Crystal & Space group & Functional & Spin-splitting coefficient αVB [eV Å] \\
\hline
SnGeBr2Cl4 & C2/c, monoclinic & ML-r²SCAN + spin-orbit coupling & 0.0000 \\
BaGe2O5 & Pnma, orthorhombic & ML-r²SCAN + spin-orbit coupling & 0.0000 \\
cesium bismuth telluride CsBiTe2 & P2_1/c, monoclinic & ML-r²SCAN + spin-orbit coupling & 0.0000 \\
MgTi2O10As2 & P2_1/c, monoclinic & ML-r²SCAN + spin-orbit coupling & 0.0000 \\
SrMgOS & P1 & ML-r²SCAN + spin-orbit coupling & 0.1000 \\
Sn6Mn2Sr13As4P12 & C2/c, monoclinic & ML-r²SCAN + spin-orbit coupling & 0.0000 \\
Na12Si2W2S7O7 & C2/m & ML-r²SCAN + spin-orbit coupling & 0.0000 \\
BaSrMgO3 & Cmcm & ML-r²SCAN + spin-orbit coupling & 0.0000 \\
potassium indium sulfide KIn6S12 & P-1, triclinic & ML-r²SCAN + spin-orbit coupling & 0.0000 \\
C2H9TiNO & Pnma, orthorhombic & ML-r²SCAN + spin-orbit coupling & 0.0000 \\
LiRhS2O8 & C2/m, monoclinic & ML-r²SCAN + spin-orbit coupling & 0.0000 \\
cesium lanthanum actinium sulfide Cs4LaAc3S8 & R-3m, rhombohedral & ML-r²SCAN + spin-orbit coupling & 0.0000 \\
tin magnesium oxide SnMg2O4 & Pbam, orthorhombic & ML-r²SCAN + spin-orbit coupling & 0.0000 \\
B9H9Sr5O & Pma2, orthorhombic & ML-r²SCAN + spin-orbit coupling & 0.0625 \\
SbAuCl2F16 & P1 & ML-r²SCAN + spin-orbit coupling & 0.1033 \\
yttrium indium tin bromide YInSnBr6 & R3, rhombohedral & ML-r²SCAN + spin-orbit coupling & 0.1840 \\
nickel calcium oxide Ni2CaO3 & P-3m1, trigonal & ML-r²SCAN + spin-orbit coupling & 0.0000 \\
potassium magnesium oxide K2MgO2 & Ibam, orthorhombic & ML-r²SCAN + spin-orbit coupling & 0.0000 \\
RbBrCl4 & I4/mcm, tetragonal & ML-r²SCAN + spin-orbit coupling & 0.0000 \\
cesium silver gold bromide Cs4AgAuBr2 & I4/mmm, tetragonal & ML-r²SCAN + spin-orbit coupling & 0.0000 \\
C16H8N6 & P2_1/c, monoclinic & ML-r²SCAN + spin-orbit coupling & 0.0000 \\
sodium gold arsenide Na5AuAs2 & P6_3/mmc, hexagonal & ML-r²SCAN + spin-orbit coupling & 0.0000 \\
NiPt7N16 & R-3 & ML-r²SCAN + spin-orbit coupling & 0.0000 \\
Np4Hg3O12F2 & R-3m, rhombohedral & ML-r²SCAN + spin-orbit coupling & 0.0000 \\
Lu4Tm2Ca6Ba3O18 & P2_1/c, monoclinic & ML-r²SCAN + spin-orbit coupling & 0.0000 \\
radium strontium fluoride Ra3Sr2F10 & Fm-3m, cubic & ML-r²SCAN + spin-orbit coupling & 0.0000 \\
lanthanum dysprosium scandium nitride La8DyScN10 & P-1, triclinic & ML-r²SCAN + spin-orbit coupling & 0.0000 \\
BaBrF & P4/nmm, tetragonal & ML-r²SCAN + spin-orbit coupling & 0.0000 \\
cerium thorium oxide CeTh7O16 & R-3m, rhombohedral & ML-r²SCAN + spin-orbit coupling & 0.0000 \\
K5OIBr2 & Immm & ML-r²SCAN + spin-orbit coupling & 0.0000 \\
C4Cs10Br2N6O4Cu & P21/c & ML-r²SCAN + spin-orbit coupling & 0.0000 \\
SrSe2C2N2 & C2/c, monoclinic & ML-r²SCAN + spin-orbit coupling & 0.0000 \\